Surrogate-model predictions

## 3C-SiC, first-neighbour pair formed by substitutional Al on the C site and an interstitial N atom
ML-estimated HSE06 results
remark: shallow levels aren't counted
+1/0 charge-state transition energy above the VBM: 1.11 eV